Properties predicted by machine learning for known or invented materials (not simulated directly)

compound	method	remark	ΔE_form [eV atom⁻¹]
a-TaBBr (atomic ratio Ta:B:Br = 42:26:32)	ML-r2SCAN	a learned potential made the glass	-0.55